These calculated values have been blurred a little, so none is exact.

The segregation energy E_seg from the GaAs interior that approximate r2SCAN assigns to Cu_i at the AlAs/GaAs(001) heterointerface (incorporated dose: 1.56x10^14 at/cm2) is -0.1 eV.
Approximate r2SCAN predicts the segregation energy relative to bulk silicon for substitutional Tl on Ge or Si sites at the Si₀.₇₅Ge₀.₂₅/Si(001) interface (incorporated dose: 1.69x10^14 at/cm2) (remark: the alloy is an ordered stand-in) to be about -0.07 eV.
The approximate r2SCAN segregation energy relative to bulk silicon for substitutional P on Ge or Si sites at the Si₀.₅Ge₀.₅/Si(111) interface (incorporated dose: 0.65x10^14 at/cm2) (remark: the alloy is an ordered stand-in) is about 0.0 eV.
Q: What is the approximate r2SCAN segregation energy relative to bulk silicon for interstitial copper at the interface of germanium grown on (110)-oriented silicon (incorporated dose: 1.59x10^14 at/cm2) (remark: another sort of site lies lower)? A: 0.07 eV.
